Estimated by a model fitted to DFT

The +2 state of diffusing Ti interstitials in 3C-SiC was studied in ML-r2SCAN, where its diffusion barrier equals 2.54 eV.